Estimated by a model fitted to DFT

| Formula | Space group | System | Method | Result |
|---|---|---|---|---|
| fluorite CaF2 | - | S interstitial, q = -2 | ML-r2SCAN | rate-limiting migration barrier 1.08 eV |
| CdTe | F-43m | migration of interstitial Hf, zinc-blende, charge +4 | estimated r2SCAN | migration barrier 1.4 eV |
| rhombohedral LiTaO3 | - | mobile interstitial Br [+1] | ML-predicted HSE06 | migration barrier 1.05 eV |
| SrTiO3 | - | diffusing Ni interstitials [+1], tetragonal | estimated HSE06 | rate-limiting migration barrier 1.74 eV |
| Sc2O3 | - | C on interstitial sites in charge state +2, bixbyite | ML-estimated r2SCAN | kinetic barrier to long-range diffusion 1.61 eV |
| GeO2 | P42/mnm | Co_i in the 0 charge state, rutile | ML-r2SCAN | migration enthalpy 0.34 eV |
| YF3 | Pnma | Be migration by the interstitial mechanism, orthorhombic, charge +2 | surrogate r2SCAN | migration enthalpy 1 eV |
| CoSi2 | Fm-3m | Pd migration by the vacancy mechanism, fluorite-type, on Si's site, paired with a vacancy of Si | ML-r2SCAN | activation energy for migration 1.9 eV |
| wurtzite BeO | - | La_Be–V_Be pair, q = -1 | ML-estimated HSE06 | activation energy for migration 2.57 eV |
| θ-Al2O3 | - | interstitially diffusing Pd with charge +1 | surrogate r2SCAN | diffusion barrier 0.36 eV |
| Si | Fd-3m | I hopping via vacancies, diamond-cubic, on Si's site, paired with a vacancy of Si, charge -1 | estimated HSE06 | migration barrier 1.91 eV |
| GaSb | - | Mn_i^+3, zinc-blende | estimated HSE06 | migration barrier 0.84 eV |
| In2O3 | Ia-3 | Ta_int carrying total charge +3, bixbyite | surrogate r2SCAN | migration energy 1.89 eV |
| ZrSiO4 | - | Al interstitial in charge state +1, zircon-type | ML-r2SCAN | migration energy 1.18 eV |
| wurtzite ZnO | - | Ar_int carrying total charge 0 | surrogate r2SCAN | migration barrier 0.7 eV |
| WC-type TaN | - | Pd on the N site paired with a N vacancy | surrogate r2SCAN | migration barrier 4.58 eV |
| MoS2 | - | diffusing Cl interstitials, q = -1, bulk 2H | surrogate r2SCAN | long-range migration barrier 1 eV |
| monoclinic ZrO2 | - | As atom at an interstitial site, q = +1 | surrogate r2SCAN | activation energy for migration 2.73 eV |
| SiC | P63mc | Hf on interstitial sites in the +1 charge state, 4H | estimated HSE06 | rate-limiting migration barrier 2.15 eV |
| InP | - | mobile interstitial Se, q = +2, zinc-blende | ML-HSE06 | migration energy 1.38 eV |
| Y2O3 | Ia-3 | interstitial B atom with charge -1, bixbyite | surrogate r2SCAN | migration barrier 1.69 eV |
| GaN | P63mc | interstitial Ni diffusion, wurtzite, charge +1 | surrogate r2SCAN | migration barrier 0.82 eV |
| SnO2 | P42/mnm | migration of interstitial Co, rutile, charge +1 | ML-r2SCAN | migration barrier 0.48 eV |
| Ga2O3 | - | Nb(i) with charge +4, β-phase | ML-estimated r2SCAN | rate-limiting migration barrier 1.4 eV |
| C | - | +3 state of Y_C bound to a nearest-neighbour C vacancy, diamond-cubic | ML-HSE06 | kinetic barrier to long-range diffusion 8.45 eV |
| Ge | Fd-3m | Ta migration by the interstitial mechanism, diamond-cubic, charge +3 | estimated r2SCAN | kinetic barrier to long-range diffusion 1.64 eV |
| C54 TiSi2 | - | Zr(Si) diffusing via V(Si) | ML-predicted r2SCAN | diffusion barrier 1.53 eV |
| zinc-blende ZnSe | - | 0 state of Hf substituting Zn and migrating via a Zn vacancy | estimated HSE06 | rate-limiting migration barrier 1.64 eV |
| zinc-blende ZnS | - | Cu substituting Zn and migrating via a Zn vacancy with charge -1 | ML-predicted HSE06 | migration energy 1.44 eV |
| AlN | P63mc | interstitially diffusing Ti carrying total charge 0, wurtzite | ML-estimated HSE06 | rate-limiting migration barrier 2.25 eV |
| Si2N2O | - | interstitial C atom in the +4 charge state, orthorhombic | ML-r2SCAN | kinetic barrier to long-range diffusion 1.83 eV |
| NiSi | Pnma | O on Ni moving with a neighbouring V_Ni, orthorhombic | ML-r2SCAN | rate-limiting migration barrier 2.14 eV |